Predictions of a model fitted to DFT for real and hypothetical materials (not calculations):

We ran ML-r2SCAN on La3RuPd2 in P4/mmm and found that its bandwidth of hyperbolic dispersion is 0.000 eV.

We ran ML-r2SCAN on La2CoAu in Amm2, No. 38 and found that its bandwidth of hyperbolic dispersion is 0.000 eV.

We ran ML-r2SCAN on Sr3Pt4In4 in Immm and found that its bandwidth of hyperbolic dispersion is 0.000 eV.

When MgGaP in P4/nmm is calculated with ML-r²SCAN+rVV10, the bandwidth of hyperbolic dispersion is 0.256 eV.

We ran ML-r2SCAN on Y2AlZn2InMo2 in Cmcm and found that its bandwidth of hyperbolic dispersion is 0.000 eV.

When Fe4MnGa15 in P4/mbm is calculated with ML-r2SCAN, the bandwidth of hyperbolic dispersion is 0.000 eV.

When MnTl35Zn2Ga14O14 in C2/m, No. 12 is calculated with ML-r2SCAN, the bandwidth of hyperbolic dispersion is 0.004 eV.

We ran ML-r2SCAN on LaRhAl3 in I4mm, No. 107 and found that its bandwidth of hyperbolic dispersion is 0.000 eV.

When Er3NiGe3 in C2/m, No. 12 is calculated with ML-r2SCAN, the bandwidth of hyperbolic dispersion is 0.000 eV.

We ran ML-r²SCAN+rVV10 on Bi2NiSb2 in P63/mmc and found that its bandwidth of hyperbolic dispersion is 0.000 eV.

We ran ML-r2SCAN on YTiPd in Pnma and found that its bandwidth of hyperbolic dispersion is 0.000 eV.

When Al9Fe25Ir6 in Cmcm is calculated with ML-r2SCAN, the bandwidth of hyperbolic dispersion is 0.000 eV.